* monoclinic K2Ba2US6 (C2/m): ML-DD-RSH-CAM with spin-orbit coupling estimated bandgap energy 3.25 eV
* rhombohedral Li3HfF6 (R-3): ML-HSE06 estimated bandgap energy 2.18 eV
* rhombohedral Ba3Ca3BiSbAu2O12 (R-3c): ML-HSE06 estimated bandgap energy 2.94 eV
* tetragonal LiAgCdSiS4 (I-4): ML-HSE06 estimated bandgap energy 3.05 eV
* orthorhombic Hf2N2S (Immm): ML-QSGW estimated bandgap energy 4.03 eV
* rhombohedral Ac6O8S (R-3): ML-HSE06 estimated bandgap energy 4.25 eV
* cubic Mg3NF3 (Pm-3m): ML-HSE06 estimated bandgap energy 5.10 eV
* triclinic CoRb7(BF4)8 (P1): ML-HSE06 estimated bandgap energy 3.97 eV